Predictions of a model fitted to DFT for possibly hypothetical materials (not first-principles results)

1. LaGeNbSe5 [P21, #4], temperature: 300: ML-r²SCAN+rVV10 mean lattice thermal conductivity with one isotope of each element at 300 K by the Boltzmann equation in r2SCAN 1.5 W/(m K)
2. single-layer bismuth oxychloride in contact with PdBi2: ML-r²SCAN+rVV10 unrelaxed work of separation 0.3 J/m²
3. B0.66Al0.34Ox glass: ML-r²SCAN+rVV10 (remark: a learned potential made the glass) formation energy -2.7 eV/atom
4. In0.5Ga0.5As0.9375P0.0625–In0.125Al0.875As0.9375Sb0.0625 heterointerface on InP(001): ML-HSE06 with spin–orbit coupling (remark: this method failed a lab check) hole barrier from the first layer into the second 0.3 eV
5. YS2O6 [P42/mnm, #136]: ML-r²SCAN bulk modulus 55 GPa
6. HgMoO4(110) surface [C2/c, #15], from the bulk band edges: ML-HSE ionization energy 8.1 eV
7. PbTi0.5Zr0.5O3–strontium stannate heterointerface on SrZr0.25Sn0.75O3(001): an ML model of a dielectric-dependent hybrid with spin–orbit coupling (remark: this method failed a lab check) hole barrier from the first layer into the second 1.5 eV
8. amorphous Se59Mg35Al6 oxide: ML-r²SCAN (remark: a learned potential made the glass) formation energy -2.0 eV/atom
9. La2SeSiO8 [P21/c, #14]: ML-r²SCAN hole mass 6 m_e
10. Mg0.63Ta0.19Al0.11Nb0.07O1.45 glass: ML-r²SCAN+rVV10 (remark: a learned potential made the glass) formation energy -3.0 eV/atom
11. ZnAl2Se4(0001) surface [P-3m1, #164], from the bulk band edges: ML-HSE ionization energy 5.0 eV
12. amorphous Ge26Se61Te13: ML-r²SCAN (remark: a learned potential made the glass) static dielectric constant 10
13. ZrNi on O-terminated diamond(001): ML-r²SCAN with HSE06 band edges (remark: this method failed a lab check) electron barrier 3.3 eV
14. Na3Zn4Ir3Se7O3(001) surface [C2, #5]: ML-r²SCAN+rVV10 surface energy 0.6 J/m²
15. Rh2ZrGa [I4/mmm, #139]: ML-r²SCAN bulk modulus 198 GPa
16. S0.55Si0.35Ge0.1 glass: ML-r²SCAN+rVV10 (remark: a learned potential made the glass) formation energy -0.4 eV/atom